Machine-learning estimates, not calculations

According to ML-predicted r²SCAN+rVV10, a Nb$_{5}$B$_{6}$(010) [Cmmm]/K$_{2}$S$_{3}$(010) [Cmc2$_{1}$] stack (remark: this method failed a lab check: work of separation) has a work of separation W$_{sep}$ of 3.01 J m⁻².

At the ML-predicted r²SCAN+rVV10 level, a PtSn$_{2}$(111) [Fm$\bar{3}$m]/BaNbO$_{3}$(100) [Pm$\bar{3}$m] stack shows a work of separation W$_{sep}$ of 1.21 J m⁻².

According to ML-predicted r²SCAN+rVV10, a CuZn(110)/ZrSiO$_{4}$(101) stack (remark: this method failed a lab check: a work of adhesion's change between two substrates) has a work of separation W$_{sep}$ of 1.19 J m⁻².

According to ML-predicted r²SCAN+rVV10, a TiAl$_{3}$(101) [I4/mmm]/CrB$_{4}$(001) [Pnnm] stack has a work of separation W$_{sep}$ of 4.36 J m⁻².